Neural-network predictions for real and hypothetical materials (not simulated directly)

Task: estimate the ML-r2SCAN result for the Pd-Ag-Au compound PdAgAu (Imm2, no. 44).
Answer: ω_p 6.41 eV